Estimates, from a fitted model

# ML-estimated lattice thermal conductivity [W/m·K]; ML-estimated enthalpy of formation [eV/atom]; ML-estimated volume per atom [Å³/atom]
Al₀.₅₇In₀.₄₃CuTe₂ is 4.23 -0.41 28.1
Cs3P5Zn6 is 1.97 -0.51 23.9
Sm₀.₅₀₀₅Pr₀.₄₀₉₅Os₄Sb₁₁.₉₇ is 1.41 -0.24 23.5
P₃Te₂ is 2.18 -0.03 25.9
Al₀.₇₃In₀.₂₇CuTe₂ is 4.00 -0.42 27.7
Yb₀.₉₄Fe₄Sb₁₁.₄₆₆₅P₀.₆₀₃₅ is 1.29 -0.21 21.7
HfNaP is 6.3 -0.88 19.77
AlSnCo is 4.49 -0.27 16.82
Ce₀.₈Sc₀.₂Co₂Si₂ is 8.5 -0.72 15.24
Sr₂BeSb₂ is 1.67 -0.83 30.0
ScRu4P2 is 4.77 -0.76 14.01
Er₆FeSb₂ is 3.20 -0.67 25.8
SnAsTe₃ is 0.59 -0.15 30.3
AsAu₂ is 1.50 0.06 18.56
GaGeTe₃ is 1.37 -0.27 29.8
Ag3GeBi7 is 0.60 0.04 27.1